ZnGeN2 (space group Pna2_1, No. 33), Li substitutional on Zn; ML-r²SCAN with HSE06 band edges (remark: further charges may be stable); (0/-1) CTL above the VBM 0.4 eV
Mg2NaCsP2 (space group P4mm, No. 99), Mg vacancy; ML-r²SCAN+rVV10 with HSE06 band edges (remark: further charges may be stable); (0/-1) CTL above the VBM 0.4 eV
Ca2SrSb2O8 (space group R-3m, No. 166), Sn substitutional on Sb; ML-DD-RSH-CAM (remark: further charges may be stable); (0/-1) CTL above the VBM 2.8 eV
AlGaSb2 (space group I-42d, No. 122), Ca substitutional on Ga; ML-r²SCAN+rVV10 with HSE06 band edges (remark: further charges may be stable); (0/-1) CTL above the VBM 0.0 eV
La2O2(O2) (space group C2/m), N on O's site; ML-r²SCAN with HSE06 band edges (remark: further charges may be stable); (0/-1) CTL above the VBM 2.7 eV
HfMgLa2O6 (space group R-3, No. 148), Ti substitutional on Mg; ML-r²SCAN with HSE06 band edges (remark: further charges may be stable); (0/-1) CTL above the VBM 5.1 eV
KAsF6 (space group R-3m), O on F's site; ML-DFT-HSE06 (remark: further charges may be stable); (0/-1) CTL above the VBM 4.8 eV
CdAlAsSe (space group R3m), Fe on Al's site; ML-r²SCAN+rVV10 with HSE06 band edges (remark: further charges may be stable); (0/-1) CTL above the VBM 1.3 eV
CdZn4Be3Se8 (space group Cmm2), Cd vacancy; ML-r²SCAN with HSE06 band edges (remark: further charges may be stable); (0/-1) CTL above the VBM 0.7 eV
ZnK2Si5O12 (space group P2/c, No. 13), Ni substitutional on Zn; ML-DD-RSH-CAM (remark: further charges may be stable); (0/-1) CTL above the VBM 7.6 eV
NaAs2 (space group P2_1/c, No. 14), C substitutional on As; ML-DFT-HSE06 (remark: further charges may be stable); (0/-1) CTL above the VBM 0.4 eV
Sr7HfB6O18 (space group R-3, No. 148), Li substitutional on Sr; ML-DFT-HSE06 (remark: further charges may be stable); (0/-1) CTL above the VBM 0.9 eV
Zn2LiBS4 (space group I-42m, No. 121), antisite S on the Zn sublattice; ML-DD-RSH-CAM (remark: further charges may be stable); (0/-1) CTL above the VBM 2.5 eV
Ge3N4 (space group P6_3/m, No. 176), antisite N on the Ge sublattice; ML-DFT-HSE06 (remark: further charges may be stable); (0/-1) CTL above the VBM 1.9 eV
Sr2GeSe4 (space group Ama2, No. 40), Ni substitutional on Ge; ML-DFT-HSE06 (remark: further charges may be stable); (0/-1) CTL above the VBM 0.7 eV
CdAg2GeS4 (space group Pmn2_1, No. 31), Al substitutional on Ge; ML-DFT-HSE06 (remark: further charges may be stable); (0/-1) CTL above the VBM 0.1 eV
AgRhSe2 (space group R-3m), Rh vacancy; ML-DFT-HSE06 (remark: further charges may be stable); (0/-1) CTL above the VBM 0.6 eV
CaZnO2 (space group Pna21), Li on Zn's site; ML-r²SCAN with HSE06 band edges (remark: further charges may be stable); (0/-1) CTL above the VBM 1.1 eV
NbRb2O3F (space group I4mm, No. 107), Nb vacancy; ML-r²SCAN with HSE06 band edges (remark: further charges may be stable); (0/-1) CTL above the VBM 1.6 eV
Ba8Al10O41B12 (space group P-1, No. 2), Mg substitutional on Al; ML-r²SCAN with HSE06 band edges (remark: further charges may be stable); (0/-1) CTL above the VBM 1.9 eV
SnB4O7 (space group Pmn21), Ni on Sn's site; ML-DFT-HSE06 (remark: further charges may be stable); (0/-1) CTL above the VBM 3.0 eV
SnSb2O6 (space group C2/c, No. 15), antisite Sn on the Sb sublattice; ML-r²SCAN with HSE06 band edges (remark: further charges may be stable); (0/-1) CTL above the VBM 0.8 eV
HI (space group I4_1/amd, No. 141), I vacancy; ML-DD-RSH-CAM (remark: further charges may be stable); (0/-1) CTL above the VBM 3.4 eV
CoBaP2O7 (space group P-1, No. 2), N substitutional on O; ML-DFT-HSE06 (remark: further charges may be stable); (0/-1) CTL above the VBM 2.0 eV